Surrogate-model predictions

surrogate r²SCAN+rVV10 gives C2/m TiO(20-1) on Pm-3m MgPd(100) a work of separation of 2.68 J/m². surrogate r²SCAN+rVV10 gives La(111) on Y2Si2O7(111) (remark: this method failed a lab check: a work of adhesion's change between two substrates) a work of separation of 1.27 J/m². surrogate r²SCAN+rVV10 gives a MAX-phase Ti2GaN(0001)/hexagonal Hf(10-10) junction a work of separation of 4.07 J/m². surrogate r²SCAN+rVV10 predicts that P-3m1 Sb2Te(0001) on P3121 Se(10-10) (remark: this method failed a lab check: work of separation) has a work of separation of 0.27 J/m². surrogate r²SCAN+rVV10 gives a cubic SrMg(111)/fluorite-type PtIn2(111) junction a work of separation of 1.84 J/m². surrogate r²SCAN+rVV10 gives a hexagonal Mg(0001)/triclinic CaGe2O5(010) junction (remark: this method failed a lab check: work of separation) a work of separation of 0.78 J/m². surrogate r²SCAN+rVV10 predicts that a cubic Rb2Te(111)/zircon-type CaCrO4(110) junction has a work of separation of 0.45 J/m². surrogate r²SCAN+rVV10 predicts that a hexagonal BaAg5(10-10)/zircon-type ZrSiO4(110) junction (remark: this method failed a lab check: work of separation) has a work of separation of 0.86 J/m². surrogate r²SCAN+rVV10 predicts that Re(0001) on WO2(100) (remark: this method has passed no lab check, and failed one on pairs that react) has a work of separation of 2.18 J/m². surrogate r²SCAN+rVV10 gives a B27-TiB(001)/hexagonal WN(10-10) junction a work of separation of 3.04 J/m². surrogate r²SCAN+rVV10 gives a hexagonal WC(11-20)/monoclinic Ni3Sn4(100) junction a work of separation of 4.33 J/m². surrogate r²SCAN+rVV10 predicts that a delafossite PtCoO2(11-20)/rhombohedral RbNdS2(10-14) junction (remark: this method failed a lab check: work of separation) has a work of separation of 1.24 J/m². surrogate r²SCAN+rVV10 gives a trigonal CaCd2P2(10-11)/antifluorite Na2O(111) junction a work of separation of 0.47 J/m². surrogate r²SCAN+rVV10 predicts that P6/mmm YCu5(11-21) on R3m KBrO3(11-20) (remark: this method failed a lab check: work of separation) has a work of separation of 3.88 J/m². surrogate r²SCAN+rVV10 predicts that Fm-3m NdSb(100) on Im-3m W(110) has a work of separation of 2.49 J/m². surrogate r²SCAN+rVV10 predicts that an orthorhombic NiSi(001)/cubic YbHg(100) junction has a work of separation of 2.74 J/m².